Surrogate-model predictions

Ti on Hf's site next to interstitial Co in HfO2 (Pca21) was studied in ML-estimated HSE06, where its defect-pair binding energy for Ti_Hf(-2) + Co_i(-1) → Ti_Hf–Co_i(-3) equals 0.34 eV.
The +1 state of Fe interstitial in SiC (3C) was studied in ML-estimated r2SCAN, where its hopping barrier for long-range diffusion equals 2.43 eV.